Machine-learning estimates, not calculations

formula, symmetry, system, functional, result
monoclinic HfO2, P21/c, Sn on Hf's site next to interstitial Be, surrogate HSE06, binding energy (isolated defects minus complex) for Sn_{Hf}⁰ + Be_{i}⁺² → (Sn_{Hf}–Be_{i})⁺² 0.22 eV
GaN, -, Sb-for-Ga substitution complexed with a Li-for-Ga substitution, ML-predicted HSE06, binding energy (isolated defects minus complex) for Li_{Ga}⁻² + Sb_{Ga}⁺² → (Li_{Ga}–Sb_{Ga})⁰ 1.91 eV